Sr$_2$ZrO$_4$ (110) surface [I4/mmm], from the bulk band edges | ML-hybrid DFT (HSE06) | VBM depth below vacuum: 6.44 eV
Ba3InAs3 [Pnma], (001) surface, from the bulk band edges | ML-r²SCAN+rVV10 | VBM depth below vacuum: 2.51 eV
HfO(C$_2$O$_4$) [R$\bar{3}$m], (0001)-oriented surface, from the bulk band edges | ML-hybrid DFT (HSE06) | VBM depth below vacuum: 8.66 eV
ZrGeO$_4$ (110) surface [Cmmm], from the bulk band edges | ML-hybrid DFT (HSE06) | VBM depth below vacuum: 8.90 eV
LaAgSeS (0001) surface [R$\bar{3}$m], from the bulk band edges | ML-hybrid DFT (HSE06) | VBM depth below vacuum: 5.92 eV
TaNbCr$_2$Pt$_2$O$_{12}$ (110) surface [P4$_2$nm], from the bulk band edges | ML-hybrid DFT (HSE06) | VBM depth below vacuum: 7.68 eV
CuCd$_2$AlTe$_4$ (60$\bar{1}$) surface [C2/m], from the bulk band edges | ML-hybrid DFT (HSE06) | VBM depth below vacuum: 5.39 eV
Rb$_2$Zn(SeO$_3$)$_2$ (10$\bar{1}$4) surface [R$\bar{3}$m], from the bulk band edges | ML-hybrid DFT (HSE06) | VBM depth below vacuum: 6.44 eV
Y$_2$Te$_3$ (10$\bar{1}$) surface [C2/m], from the bulk band edges | ML-DFT (r2SCAN) | VBM depth below vacuum: 5.14 eV
CaTiO3 [R-3], (01-12) surface, from the bulk band edges | ML-r²SCAN+U | VBM depth below vacuum: 5.89 eV
trigonal FeGa$_2$S$_4$ (01$\bar{1}$1) surface, from the bulk band edges | ML-hybrid DFT (HSE06) | VBM depth below vacuum: 5.61 eV
Ag$_2$S$_2$O$_5$ (10$\bar{1}$) surface [P2$_1$/m], from the bulk band edges | ML-hybrid DFT (HSE06) | VBM depth below vacuum: 6.70 eV
YGa$_3$N$_4$ (11$\bar{1}$) surface [Cm], from the bulk band edges | ML-DFT (r2SCAN) | VBM depth below vacuum: 4.47 eV
Ba$_3$Sr$_4$O$_7$ (710) surface [Immm], from the bulk band edges | ML-DFT (r2SCAN) | VBM depth below vacuum: 3.35 eV
LaWO4 [Cmmm], (111) surface, from the bulk band edges | ML-hybrid DFT (HSE06) | VBM depth below vacuum: 4.67 eV
TlAcSe2 [R-3m], (01-15) surface, from the bulk band edges | ML-hybrid DFT (HSE06) | VBM depth below vacuum: 4.53 eV
BaZnAs$_2$O$_7$ (100) surface [P$\bar{1}$], from the bulk band edges | ML-hybrid DFT (HSE06) | VBM depth below vacuum: 7.86 eV
Rb2NaNiF6 [I4/mmm], (105) surface, from the bulk band edges | ML-r²SCAN+U | VBM depth below vacuum: 6.45 eV
Ca$_2$MgAl$_2$Pd$_3$O$_{12}$ (010) surface [P$\bar{1}$], from the bulk band edges | ML-hybrid DFT (HSE06) | VBM depth below vacuum: 7.09 eV
Sr$_2$Si (100) surface [Pnma], from the bulk band edges | ML-hybrid DFT (HSE06) | VBM depth below vacuum: 2.31 eV
NASICON-type LiTi$_2$(PO$_4$)$_3$ (01$\bar{1}$2) surface, from the bulk band edges | ML-r²SCAN+U | VBM depth below vacuum: 9.05 eV
Mg$_2$Zn$_3$OS$_4$ (100) surface [I$\bar{4}$m2], from the bulk band edges | ML-hybrid DFT (HSE06) | VBM depth below vacuum: 6.83 eV
Ag$_5$CrF$_8$ (211) surface [P2$_1$/c], from the bulk band edges | ML-hybrid DFT (HSE06) | VBM depth below vacuum: 7.14 eV
Mg$_3$B$_2$N$_4$ (130) surface [Immm], from the bulk band edges | ML-hybrid DFT (HSE06) | VBM depth below vacuum: 4.91 eV